Estimated by a model fitted to DFT

* α-aluminum(III) oxide, manganese at an interstitial site neighboring a vacancy on the oxygen sublattice: ML-predicted HSE E<sub>bind</sub> for (V<sub>O</sub>–Mn<sub>i</sub>)′ formed from V<sub>O</sub><sup>×</sup> + Mn<sub>i</sub>′ (energy released on pairing) 2.04 eV
* 4H-carborundum, silicon-site tin neighboring carbon-site niobium: ML-predicted HSE (remark: shallow levels aren't counted) ε(+/0) − E<sub>v</sub> 2.42 eV